Estimates for ideal, clean interfaces

estimated r2SCAN+rVV10 predicts that a film of Nb3Si2(110) (P4/mbm) on CaF2(111) (Fm-3m) (remark: this method failed a lab check: work of separation) has an ideal work of separation (W_sep) of 0.77 J m⁻². estimated r2SCAN+rVV10 predicts that a film of ThTe(111) (Pm-3m) on LaCu2(0001) (P6/mmm) has an ideal work of separation (W_sep) of 2.33 J m⁻². estimated r2SCAN+rVV10 predicts that the Hf(0001)/C-ended Ti3AlC(111) (antiperovskite structure) interface (remark: this method has passed no lab check, and failed one on pairs that react) has a separation work of 4.7 J m⁻². estimated r2SCAN+rVV10 gives a film of YPt3(110) (Pm-3m) on VB(001) (Cmcm) an ideal work of separation (W_sep) of 4.88 J m⁻².